junction between β-Ga1.75In0.25O3 and β-In0.5Al1.5O3 on a (001) β-Ga2O3 substrate by an ML model of a dielectric-dependent hybrid with spin–orbit coupling (remark: this method failed a lab check) => barrier height for holes going from β-In0.25Ga1.75O3 to β-Al1.5In0.5O3 0.28 eV
LaSc0.5In0.5O3/Ba0.5Pb0.5TiO3 on Ba0.5Pb0.5SnO3(001) by an ML model of a dielectric-dependent hybrid with spin–orbit coupling (remark: this method failed a lab check) => barrier height for holes going from LaSc0.5In0.5O3 to Ba0.5Pb0.5TiO3 -0.74 eV
junction between KNb0.25Ta0.75O3 and Ag0.5Na0.5TaO3 on a (001) SrTiO3 substrate by an ML model of a dielectric-dependent hybrid with spin–orbit coupling (remark: this method failed a lab check) => barrier height for holes going from KTa0.75Nb0.25O3 to Na0.5Ag0.5TaO3 -0.66 eV
junction between lead hafnate and PbSn0.25Hf0.75O3 on a (001) PbZr0.5Ti0.5O3 substrate by an ML model of a dielectric-dependent hybrid with spin–orbit coupling (remark: this method failed a lab check) => barrier height for holes going from PbHfO3 to PbHf0.75Sn0.25O3 0.14 eV
junction between strontium hafnate and potassium niobate on a (001) BiInO3 substrate by an ML model of a dielectric-dependent hybrid with spin–orbit coupling (remark: this method failed a lab check) => barrier height for holes going from SrHfO3 to KNbO3 -0.66 eV
junction between β-Al0.25In0.5Ga1.25O3 and β-Al0.75In0.5Ga0.75O3 on a (−201) β-Al0.5In0.25Ga1.25O3 substrate by an ML model of a dielectric-dependent hybrid with spin–orbit coupling (remark: this method failed a lab check) => barrier height for holes going from β-Al0.25In0.5Ga1.25O3 to β-Al0.75In0.5Ga0.75O3 0.09 eV
junction between NaSb0.75Ta0.25O3 and silver niobate on a (001) NaSbO3 substrate by an ML model of a dielectric-dependent hybrid with spin–orbit coupling (remark: this method failed a lab check) => barrier height for holes going from NaTa0.25Sb0.75O3 to AgNbO3 -1.86 eV
junction between β-Ga1.25Al0.75O3 and β-AlGaO3 on a (−201) β-Al1.25Ga0.75O3 substrate by an ML model of a dielectric-dependent hybrid with spin–orbit coupling (remark: this method failed a lab check) => barrier height for holes going from β-Al0.75Ga1.25O3 to β-AlGaO3 0.07 eV